formula & symmetry & case & theory & remark & result \\
\hline
Tl2MnGeCl6 & R-3 & - & ML-r²SCAN+U+rVV10 & - & estimated energy band gap 3.01 eV \\
Bi3SbSe6 & P21/m & - & ML-HSE06 with spin-orbit coupling where it matters, averaged at 300 K, over all directions & - & avg. mh* at the HSE06 level 0.99 mₑ \\
amorphous SiO2/HfO2 with a mixed-oxide dipole layer (75% Sr, 25% Dy) & - & - & ML-r²SCAN & a learned potential made the glass; this method failed a lab check; the HfO2 is largely crystalline & threshold voltage shift -1.004 V \\
tetragonal Ba4Sr12LaPS16 & I4/m & neutral S vacancy, S-rich limit & ML-r²SCAN+rVV10 & - & formation energy E_f 5.27 eV \\